# Surrogate-model predictions for real and hypothetical materials

BN (0001) (P63/mmc) contacted by CuAu3 (100) (Pm-3m)
functional: ML-r2SCAN+rVV10 with HSE06 band edges
remark: this method failed a lab check
n-type Schottky barrier: 3.01 eV